# Estimates from a network trained on simulations for possibly hypothetical materials

Within ML-r2SCAN, the interface between Re3Sn and a-Al2O3 (remark: a learned potential made the glass; this method failed a lab check) is found to have an EWF of 4.5 eV. Within ML-r2SCAN, the interface between Au3Si and a-SiO2 (remark: a learned potential made the glass; this method failed a lab check) is found to have an EWF of 4.5 eV. Within ML-r2SCAN, the interface between TlTi and a-HfO2, with 4.5 interfacial O atoms per nm² (remark: a learned potential made the glass; this method failed a lab check) is found to have an EWF of 3.9 eV. the interface between Ni3Au and a-Al2O3, with 2 interfacial O atoms per nm² was studied in ML-r2SCAN (remark: a learned potential made the glass; this method failed a lab check), where its EWF equals 5.1 eV.